Values estimated by a neural network for possibly hypothetical materials (not calculations):

| Crystal | Method | Result |
|---|---|---|
| monolayer MoSi2N4 on Ni(110) | ML-r2SCAN+rVV10 | unrelaxed W_sep 0.78 J m-2 |
| Ta(110) in contact with Sc₂O₃(110) | ML-r2SCAN+rVV10 with HSE06 band edges | electron barrier height 1.51 eV |